Estimates, from a fitted model

For each compound: ML-estimated total thermal conductivity [W/(m K)]; ML-estimated Debye temperature θ_D [K]
monoclinic In4BaO7 (Pc), 3.46 370
Zr0.8Ti0.2CoSb, 11.6 390
SnInZnK3P4, 1.36 250
LiCaSb (P63/mmc), 3.05 310
CuSbOCl2, 0.86 220
InLiBaS3, 1.36 260
Al0.08In0.92As, 8.7 250
Ca0.66Ba0.34H2, 3.45 390
AgCsI2, 0.262 99
Ni2YbSe4, 1.44 230
BeO0.99Se0.01, 167 1200
VEuS3, 1.35 300
HfCrP, 6.3 420
RbGeF3, 1.15 190
Ho4Mg2Ge4Os3C3, 5.8 290
Cu4TlBa, 21.7 200
Mn11Si10, 9.6 660
Tl4MnBr6, 0.375 120
tetragonal BiZnK (P4/nmm), 1.75 170
YNiSb0.7As0.3, 2.04 340
CeSi12Ir4, 6.3 410
cubic Sn1.2CuCo0.8S4 (Fd-3m), 1.48 310
CeSbS2O, 0.91 260
PbSe0.96Te0.04, 1.49 170
Dy1.8Ho0.2O3, 5.7 390
Ho1.99Ni0.01O3, 8.5 390
H5C6IF2, 1.91 190
rhombohedral IrLiSe2 (R-3m), 3.30 250
Pb0.9Sn0.1S, 1.09 200
monoclinic SnHf2S6 (C2/m), 4.33 230
Li0.94Ag0.06InSe2, 3.06 220
Ge3NiP4, 8.5 440